Surrogate-model predictions for materials that may not exist (not simulated directly):

With ML-r2SCAN+rVV10 with HSE06 band edges, we obtain for Rb<sub>2</sub>HgO<sub>2</sub>(110) [I4/mmm] with a K<sub>2</sub>SiF<sub>6</sub>(111) [Fm-3m] overlayer an E<sub>v</sub>(K<sub>2</sub>SiF<sub>6</sub>) - E<sub>v</sub>(Rb<sub>2</sub>HgO<sub>2</sub>) of -5.07 eV.